These calculated values have been blurred a little, so none is exact.

With exchange and correlation described by approximate r2SCAN, the E<sub>seg</sub>,min for Au in hcp Co at 650 K is about -0.5 eV.
The approximate HSE06 value of the pairing energy (neutral pair from neutral constituents, > 0 is attractive) for the As-Sn pair (As<sub>C</sub>–Sn<sub>C</sub>) in cubic diamond (carbon) (remark: As_C–Sn_C(0) may not be converged) is -2.55 eV.
Approximate HSE06 change in the band offsets of In<sub>0.5</sub>Al<sub>0.5</sub>As relative to InP for Bi replacing As or P at the interface of In<sub>0.5</sub>Al<sub>0.5</sub>As grown on InP(001) (1.43×10¹⁴ per cm²): about 0.0 eV.
Within the approximate HSE06 approximation, the highest transition-state energy among solute hops for Mg-vacancy-assisted migration of Mg-site Cu in MgO (magnesium oxide) (doubly negative, unpaired electrons: 1) (remark: The lowest form has the vacancy as far from the guest as the definition allows, so they may repel, and be kept together only by the definition) takes the value 1.0 eV.
The approximate r²SCAN+rVV10 with HSE06 band edges valence-band edge of HfS<sub>3</sub> above that of SnSe<sub>2</sub> for monolayer tin diselenide stacked on monolayer hafnium trisulfide (remark: this method failed a lab check: barrier for holes) is about -0.18 eV.
Note on Re on Mo's site next to a vacancy of Mo in 2H-MoS2 (P63/mmc) (remark: the donor level of Re_Mo is probably too deep): pairing energy (neutral pair from neutral constituents, > 0 is attractive) with approximate HSE06 is about 1.23 eV.
The approximate r²SCAN+rVV10 with HSE06 band edges result for the valence-band edge of AlP above that of Cu<sub>2</sub>HgSiTe<sub>4</sub> of F-43m AlP(100) on I-42m Cu2HgSiTe4(001) is -0.08 eV.
Q: What is the approximate PBE0 pairing energy (Sr<sub>La</sub>′ + v<sub>O</sub><sup>•</sup> ⇌ (Sr<sub>La</sub>–v<sub>O</sub>)<sup>×</sup>, > 0 is attractive) for the Sr-vacancy pair (Sr<sub>La</sub>–v<sub>O</sub>) in rhombohedral lanthanum aluminate? A: 0.12 eV.
As for Sc in place of Al or Ga at the interface of AlAs on GaAs(001) (0.78×10¹⁴ per cm²), the energy to transfer the dopant from the AlAs interior to the interface with approximate r2SCAN comes out at -0.06 eV.
